These calculated values have been blurred a little, so none is exact

approximate HSE06 run on alpha-quartz SiO2 (P3221), C_Si–Va_Si center (remark: C_Si–v_Si(-2) has rearranged away from the named sites; the host may rearrange around C_Si–v_Si(-2); C_Si–v_Si(-2) may not be converged; C_Si–v_Si(-3) may not be converged; C_Si–v_Si can rearrange into a lower defect) finished: (2-/3-) level relative to the valence band maximum = 5.57 eV
approximate HSE06 run on alpha-Al2O3 (R-3c), C on O's site next to Zn on Al's site finished: pairing energy (> 0 is attractive) for (C_O–Zn_Al) (q = +2) from C_O (q = +3) + Zn_Al (q = -1) = 2.19 eV